Values estimated by a neural network (not simulated directly):

Calculations on the SiGe (Ge content 93.75%)/SiGe (Ge content 62.5%) heterojunction, pseudomorphic on Ge(001) with ML-HSE06 + SOC (remark: this method failed a lab check) yield a hole barrier from Si0.0625Ge0.9375 into Si0.375Ge0.625 of 0.2 eV.

With ML-HSE06 + SOC, we obtain for the MgSeTe (Te content 75%)/HgMgTe (Hg content 31.25%) heterojunction, pseudomorphic on ZnTe(001) (remark: this method failed a lab check) a hole barrier from MgSe0.25Te0.75 into Hg0.3125Mg0.6875Te of -0.6 eV.

With ML-HSE06 + SOC, we obtain for the InAlAs (In content 87.5%)/AlGaSb (Al content 75%) heterojunction, pseudomorphic on InAs(001) (remark: this method failed a lab check) a hole barrier from In0.875Al0.125As into Al0.75Ga0.25Sb of -0.4 eV.

Calculations on the InAlP (In content 31.25%)/MgS heterojunction, pseudomorphic on GaSb(001) with ML-HSE06 + SOC (remark: this method failed a lab check) yield a hole barrier from In0.3125Al0.6875P into MgS of 1.8 eV.

Calculations on the In0.875Ga0.125As0.4375Sb0.5625/In0.25Al0.1875Ga0.5625As0.25Sb0.75 heterojunction, pseudomorphic on GaSb(110) with ML-HSE06 + SOC (remark: this method failed a lab check) yield a hole barrier from In0.875Ga0.125As0.4375Sb0.5625 into In0.25Al0.1875Ga0.5625As0.25Sb0.75 of 0.1 eV.

Calculations on the InGaAs (In content 50%)/InAlP (In content 56.25%) heterojunction, pseudomorphic on GaAs(001) with ML-HSE06 + SOC (remark: this method failed a lab check) yield a hole barrier from In0.5Ga0.5As into In0.5625Al0.4375P of 0.9 eV.

With ML-HSE06 + SOC, we obtain for the InGaP (In content 56.25%)/AlGaAs (Al content 68.75%) heterojunction, pseudomorphic on InP(001) (remark: this method failed a lab check) a hole barrier from In0.5625Ga0.4375P into Al0.6875Ga0.3125As of -0.1 eV.

Calculations on In0.6875Al0.1875Ga0.125As/In0.3125Al0.6875As0.875Sb0.125 on InAs(001) with ML-HSE06 + SOC (remark: this method failed a lab check) yield a hole barrier from In0.6875Al0.1875Ga0.125As into In0.3125Al0.6875As0.875Sb0.125 of 0.0 eV.